ML estimates (not first-principles results):

Sb2Nb3Mo2 in C2/m | ML-r2SCAN | elastic constant (C11) 234 GPa
LuN2 in Imma | ML-r2SCAN | interband ε2 (1 eV) 4.98
Ba2Pb(AsO4)2 in R-3m | ML-r2SCAN shifted to the HSE06 gap + SOC | refractive index at 589 nm (along c) 1.96
Mn2Ni3Ir3 in Pmmm | ML-r2SCAN | absorption of a small sphere in water (400 to 700 nm) 9.2 μm²/μm³
Ni9Si4B2 in I-42m | ML-r2SCAN | elastic constant (C66) 94.3 GPa
Cd4OS3 in P-43m | ML-HSE06 | birefringence 0.004
Hf2MnCo3AgIr3 in R3m | ML-r2SCAN | interband ε2 (0.5 eV) 54
ordered Zn0.5Hg0.5SiAs2 in I-4 | ML-r2SCAN | largest longitudinal g 7 mV m/N